# Neural-network predictions for materials that may not exist

| Compound | Symmetry | Method | Constringence |
|---|---|---|---|
| C6F14O2 | P2_1/c, #14 | ML-r2SCAN+rVV10 shifted to the HSE06 gap | 77 |